Surrogate-model predictions for possibly hypothetical materials.

[ML-r2SCAN+rVV10 with HSE06 band edges] Se (10-10) deposited on Sr3SiO5 (110): valence band lineup (Se measured from Sr3SiO5) = 0.64 eV